Approximate values: calculated results with some random noise added.

With exchange and correlation described by approximate r2SCAN, the upper bound on the migration barrier (in all three dimensions) for migration of the vanadium interstitial in rutile GeO2 (triply positive, unpaired electrons: 2) is about 0.7 eV.
Applied to Vac_{O}-mediated C_{O} diffusion in bixbyite In2O3 (net charge 0) (remark: r2SCAN's barrier changed by -0.36 eV from the smaller supercell to the larger, so it may not be converged in the cell's size), approximate HSE06 gives the top of the highest hop in which the guest moves as 1.72 eV.
For monolayer WTe2 stacked on monolayer WTeS (remark: this method failed a lab check: barrier for holes), the hole barrier from the lower sheet into the upper at the approximate r2SCAN+rVV10 with HSE06 band edges level of theory is about -1.07 eV.
Entry for Na in Pt at 550 K: approximate r2SCAN free energy of segregation to grain boundaries = about -0.5 eV.
The approximate r2SCAN+rVV10 with HSE06 band edges hole barrier for NdS2(100) (P21/c) with a TiSi2(010) (Cmcm) overlayer (remark: this method failed a lab check: a barrier's change between two metals on one substrate; 4f levels left out) is 1.41 eV.
Applied to the Zr-Ca pair (Zr_{Al}–Ca_{Al}) in wurtzite AlN (P63mc), approximate r2SCAN gives the lowest energy found relative to the nearest pair (charge 0, 4.37 Å apart) as about 0.2 eV.
Next is amorphous CaO on GaAs (remark: a learned potential made the glass; this method failed its lab check), where approximate r2SCAN with hybrid band edges puts the hole barrier at 2.5 eV.
Checked the approximate HSE06 segregation energy (from the interior of Ge) for Mg in place of Ge or Si at the interface of Ge on Si(111) (1.95×10¹⁴ per cm²) and got about 0.06 eV.
Property: segregation energy (from the interior of Si); system: Na in an interfacial interstitial site of the Ge-on-Si(001) heterostructure (areal density 1.69 × 10¹⁴ cm⁻²); approximate r2SCAN value: -0.3 eV.
